Estimates, from a fitted model

For each compound: ML-estimated melting temperature [K]; ML-estimated atomic volume [Å³]; ML-estimated polycrystalline shear modulus [GPa]
Cl6Na2W is 720 24.8 8
GeHg2S4 is 980 23.2 18
Fe5Sn3 is 1300 15.78 43
YSe0.9264S0.0806O0.015 is 2200 23.1 37
B4Te is 2000 11.90 90
IrRu is 2600 13.76 200
CuIr2O0.16S3.84 is 1500 16.84 44
Br5Rb2Tl is 620 36.3 5.7
Ag0.95Sb0.05 is 1100 17.43 28
CeInSe3 is 1400 26.4 23
NaSe2Tl is 840 26.2 13
Ga2Sb is 530 23.2 24
Cs2Cu15Hg2Y4 is 1100 18.30 28
BrI4Sc is 670 40.2 6.3
CuGaInTe4 is 1000 30.1 19
RhYb is 1700 18.66 36